Machine-learning estimates for possibly hypothetical materials (not calculations)

| Compound | Space group | Method | Estimated band gap E<sub>g</sub> [eV] |
|---|---|---|---|
| Cd<sub>2</sub>KNaP<sub>2</sub> | #164 | ML-HSE06 hybrid DFT | 0.99 |
| Al<sub>12</sub>Mo | #1 | ML-HSE06 hybrid DFT | 0.00 |